Approximate values from a learned model for materials that may not exist (not calculations).

- Br$_{2}$Nb$_{2}$SSe (space group Imm2, orthorhombic), temperature: 300: ML-DFT (r2SCAN) direction-averaged phonon thermal conductivity of the isotopically pure crystal at 300 K from the Boltzmann transport equation with r2SCAN 7.2 W/(m K)
- In$_{3}$Mo$_{4}$Sc (space group I4/mmm, tetragonal): ML-DFT (LDA) rigidity modulus 63 GPa
- Cu$_{2}$ZnZr (space group Fm$\bar{3}$m, cubic): ML-DFT (r2SCAN) resistivity ρ at 300 K 20.8 μΩ-cm
- amorphous Si63Sr29Y8 oxide: an ML model of a learned potential ρ 3.21 g/cc
- junction between β-Ga$_{2}$O$_{3}$ and β-Al$_{0.5}$In$_{0.5}$GaO$_{3}$, pseudomorphic on β-Al$_{0.25}$Ga$_{1.75}$O$_{3}$($\bar{2}$01): an ML model of a dielectric-dependent hybrid with spin–orbit coupling (remark: this method failed a lab check) conduction band offset (second layer relative to the first layer) 0.07 eV
- INbTe$_{3}$ (space group C2/c, monoclinic), neutral V$_\text{Nb}$, at the Nb-rich extreme: ML-r²SCAN+rVV10 formation energy 3.32 eV
- TiMn2Ga2Mo3C3 (space group P4/mmm): ML-DFT (r2SCAN) predicted band gap E$_{g}$ 0.00 eV
- Al$_{2}$O$_{4}$Ra (space group P6$_{3}$, hexagonal), Al$_\text{i}$: ML-r²SCAN with HSE06 band edges (remark: further charges may be stable) (0/+1) thermodynamic transition level above the valence band edge 5.10 eV
- fcc Pt(100)/orthorhombic PbZrO$_{3}$(011): ML-r²SCAN+rVV10 with HSE06 band edges (remark: this method failed a lab check) n-type barrier height 2.02 eV
- MoO$_{2}$ (space group P4$_{2}$/mnm, tetragonal), neutral V$_\text{O}$, at the O-rich extreme: ML-r²SCAN+U formation energy 5.18 eV
- Sn$_{0.46}$Al$_{0.33}$W$_{0.1}$Zn$_{0.11}$O$_{1.82}$ glass: ML-r²SCAN+rVV10 (remark: a learned potential made the glass) E 125 GPa
- BaCuGa$_{2}$Zn (space group P4/mmm, tetragonal): ML-DFT (r2SCAN) Drude plasma energy ħΩ_p 4.21 eV
- AgMg2InTe4 (space group I-42m), (101) surface, from the bulk band edges: ML-hybrid DFT (HSE06) VBM depth below vacuum 5.95 eV
- 1L-MoSSe (S side down) contacted by Ti$_{3}$C$_{2}$Cl$_{2}$: ML-r²SCAN+rVV10 with HSE06 band edges (remark: this method failed a lab check) n-type barrier height 0.31 eV
- amorphous Al$_{0.8}$Y$_{0.2}$O$_{1.5}$/Ga$_{2}$AsSb stack: ML-r²SCAN with hybrid band edges (remark: a learned potential made the glass; this method failed a lab check) conduction band offset (CBO, barrier for electrons) 2.59 eV
- YZn$_{12}$ in contact with c-BN(001): ML-r²SCAN with HSE06 band edges (remark: this method failed a lab check) n-type barrier height 3.22 eV